Learned estimates of DFT results for known or invented materials

We ran ML-r2SCAN on a learned potential's paths on Ta migration by the vacancy mechanism in AuTaO3 [C2/m] (charge: 3, path: the easiest) and found that its migration energy barrier is 2.66 eV. We ran ML-DFT-r2SCAN on ScK3Si2O7 (10-12) [#194] and found that its surface energy γ is 1.08 J/m2. We ran ML-r2SCAN+rVV10 with HSE06 band edges on Pmn21 Cu2ZnSiS4(110) on Fm-3m SrO(100) and found that its valence-band edge of Cu2ZnSiS4 above that of SrO is 0.80 eV. We ran ML-r2SCAN+rVV10 on PuCuRbS3 [#63] (temp. 300 K) and found that its isotope-pure lattice thermal conductivity (LTC) is 2.63 W/m-K. We ran ML-DFT-r2SCAN on RuNa2SbO6 [#148] and found that its ε_∞ (r2SCAN) is 5.58. We ran ML-DFT-r2SCAN on Al3CuRhNiZr3 [#174] and found that its B_0 is 147 GPa. We ran ML-DFT-r2SCAN on Ir5CrMo2 [#38] and found that its shear modulus is 181 GPa. When B interstitial migration in Ni5SiB [#123] (path: the easiest) is calculated with ML-r2SCAN on a learned potential's paths, the migration energy barrier is 1.38 eV.